{"formula": "SrRa2F6", "sg": "C2/c, #15", "xc": "ML-r2SCAN meta-GGA", "m_e* [m₀]": 0.48}
{"formula": "P42/mnm magnesium fluoride (100) with a P-3m1 hafnium diselenide (0001) overlayer", "xc": "ML-r2SCAN+rVV10 with HSE06 band edges", "valence band offset ΔE_v (positive if lower in the substrate) [eV]": 5.58}
{"formula": "CuBeGa2Si3BN8", "sg": "Pc, #7", "xc": "ML-HSE06 hybrid DFT", "formation energy [eV atom⁻¹]": -0.87}
{"formula": "SrMgAu2Si", "sg": "I-4m2, #119", "xc": "ML-r2SCAN meta-GGA", "predicted E_gap [eV]": 0.00}
{"formula": "Rb2TcO4", "sg": "I4/mmm", "xc": "ML-DFT (PBEsol)", "bulk modulus [GPa]": 57}
{"formula": "VCr5", "sg": "Cmmm, #65", "xc": "ML-r2SCAN meta-GGA", "rigidity modulus [GPa]": 102}
{"formula": "C3H9InCl3P", "sg": "P21/m, #11", "xc": "ML-r2SCAN+rVV10", "remark": "without LO-TO splitting", "ω_max(Γ) [cm⁻¹]": 3246}
{"formula": "AuP2", "sg": "P43212", "xc": "ML-r2SCAN meta-GGA", "remark": "without LO-TO splitting", "ω_max(Γ) [cm⁻¹]": 464}